# ML estimates for real and hypothetical materials

When amorphous gallium tantalum lanthanum oxynitride (Ta/(Ga+Ta+La) = 0.33, La/(Ga+Ta+La) = 0.14, N/(N+O) = 0.35) is calculated with ML-r2SCAN (remark: a learned potential made the glass), the predicted band gap (tail states included) is 2.78 eV.
We ran ML-r²SCAN+rVV10 on F-43m AgI(111)A on Fddd RuAl2(111) (remark: this method failed a lab check) and found that its work of separation W$_{sep}$ is 1.08 J m⁻².
When Imma Zn2SnO4(010) [spinel (110)] on Pa-3 MgTe2(100) is calculated with ML-r²SCAN+rVV10 with HSE06 band edges, the valence band step from MgTe$_2$ to Zn$_2$SnO$_4$ is -2.26 eV.
When orthorhombic Rb$_2$MgH$_4$ (space group Pnma) is calculated with ML-r2SCAN, the CBM effective mass is 0.80 m₀.
We ran ML-HSEsol on monoclinic CdMg$_2$Te$_3$ (space group Cc) and found that its E$_f$ is -0.86 eV per atom.
When amorphous Ag$_{0.37}$Se$_{0.29}$S$_{0.34}$ is calculated with ML-r2SCAN (remark: a learned potential made the glass), the static dielectric constant ε$_0$ is 19.5.
We ran ML-HSE06 on monoclinic Ag$_2$InGaSe$_2$S$_2$ (space group C2) and found that its predicted band gap E$_g$ is 1.49 eV.
We ran ML-HSE06 on monoclinic Nd$_2$Te$_3$O$_{12}$ (space group C2/c) and found that its ε$_{inf}$ is 3.53.
We ran ML-r²SCAN+rVV10 on K(110) on top of rutile-type TiO$_2$(101) (remark: this method failed a lab check) and found that its work of separation W$_{sep}$ is 1.00 J m⁻².
When the neutral $\mathrm{V_{Mo}}$ defect in orthorhombic MoPb$_2$O$_5$ (space group Pmmn) (Mo-rich) is calculated with ML-r2SCAN, the defect formation energy is 10.95 eV.
When a (110)-oriented monoclinic Ga$_2$TiO$_5$ surface (space group P2$_1$/c) is calculated with ML-r²SCAN+rVV10, the IP is 7.53 eV.
We ran ML-r²SCAN+rVV10 on monolayer BiOBr on Nb(110) and found that its rigid work of separation is 0.72 J m⁻².
When CrHoF6 (space group P-1) is calculated with ML-HSE06 (remark: 4f levels left out), the predicted band gap E$_g$ is 5.55 eV.
We ran ML-r²SCAN+rVV10 on Na3HfV2S6 (space group C2/m) and found that its G is 39.2 GPa.
When a (103)-oriented tetragonal Y$_4$HfReBi$_4$O$_{10}$ surface (space group P4/nmm) is calculated with ML-r²SCAN+rVV10, the vacuum work function is 3.64 eV.
When tetragonal KNaAg$_2$I$_4$ (space group I$\bar{4}$m2) is calculated with ML-r²SCAN+rVV10, the G is 6.2 GPa.
We ran ML-r2SCAN on rhombohedral Ti$_7$Co$_4$Ni$_3$Pd$_4$ (space group R$\bar{3}$) and found that its Drude plasma frequency is 1.98 eV.
When TcNi on amorphous HfO2 is calculated with ML-r2SCAN (remark: a learned potential made the glass; this method failed a lab check), the WF_eff is 4.27 eV.
We ran ML-r²SCAN with HSE06 band edges on the $\mathrm{S_{La}}$ defect in monoclinic LaAlS$_3$ (space group P2$_1$/c) (in the growth that favours it most) (remark: further charges may be stable) and found that its formation energy with the Fermi level at midgap is 1.38 eV.
We ran ML-RPBE on a (112)-oriented tetragonal Ir$_2$HfAg surface (space group I4/mmm) and found that its DFT-RPBE adsorption energy E$_{ads}$ of S is -2.13 eV.
We ran ML-r2SCAN on tetragonal YGa$_2$Si (space group P4/mmm) and found that its Drude plasma frequency is 7.51 eV.
When the LaAl$_{0.25}$Sc$_{0.75}$O$_3$/NaSbO$_3$ interface, pseudomorphic on LaAl$_{0.25}$Sc$_{0.75}$O$_3$(001) is calculated with an ML model of a dielectric-dependent hybrid + SOC (remark: this method failed a lab check), the conduction band step from LaAl$_{0.25}$Sc$_{0.75}$O$_3$ to NaSbO$_3$ is -3.84 eV.
When the $\mathrm{Cd_{i}}$ defect in monoclinic CdNi$_7$O$_8$ (space group Cm) is calculated with ML-HSE06 (remark: further charges may be stable), the charge-state transition level (0/+) referenced to the VBM is 2.69 eV.
We ran ML-r2SCAN on a neutral Pd vacancy in Ba2Pd2Pb (space group Fdd2) (Pd-rich) and found that its defect formation energy is 0.90 eV.
We ran ML-r²SCAN with HSE06 band edges on the $\mathrm{Pr_{Sr}}$ defect in monoclinic Sr$_3$Bi$_2$S$_6$ (space group C2/c) (remark: further charges may be stable; 4f levels left out) and found that its charge-state transition level (0/+) referenced to the VBM is 2.00 eV.
When the neutral $\mathrm{V_{Tl}}$ defect in monoclinic Tl$_2$S$_3$ (space group Cc) (Tl-rich) is calculated with ML-r²SCAN+rVV10, the defect formation energy is 1.32 eV.
We ran ML-r²SCAN+rVV10 on Al(001) on top of NiSi$_2$(111) (remark: this method failed a lab check) and found that its work of separation W$_{sep}$ is 2.00 J m⁻².
When monoclinic MnRh$_5$ (space group C2/m) is calculated with ML-r2SCAN, the incompressibility is 237 GPa.
When a (10$\bar{1}$1)-oriented trigonal BaMg$_2$Sb$_2$ surface (space group P$\bar{3}$m1) (from the bulk band edges) is calculated with ML-HSE06, the IP is 3.95 eV.
When the Ba$_{0.5}$Sr$_{0.5}$Hf$_{0.25}$Ti$_{0.75}$O$_3$/LaScO$_3$ interface, pseudomorphic on SrZr$_{0.75}$Sn$_{0.25}$O$_3$(001) is calculated with an ML model of a dielectric-dependent hybrid + SOC (remark: this method failed a lab check), the valence band step from LaScO$_3$ to Ba$_{0.5}$Sr$_{0.5}$Hf$_{0.25}$Ti$_{0.75}$O$_3$ is 0.27 eV.
When a (1$\bar{1}$0)-oriented triclinic Nd$_2$Cr$_4$O$_{15}$ surface (space group P$\bar{1}$) is calculated with ML-RPBE, the DFT-RPBE adsorption energy E$_{ads}$ of H is -0.87 eV.
We ran ML-r2SCAN on orthorhombic La$_2$Al$_3$Si (space group Pmm2) and found that its E$_f$ is -0.63 eV per atom.